Estimates from a network trained on simulations for known or invented materials (not simulated directly).

Pb3NiSn4C14 (lead nickel tin carbide) (R-3m, no. 166), neutral C vacancy, carbon chemical potential at its upper limit by ML-r²SCAN → formation energy 1.9 eV